Task: estimate the ML-r2SCAN result for a ZrB₂/Si(111) stack, with interfacial Sb.
Answer: interfacial energy γ 1.74 J/m²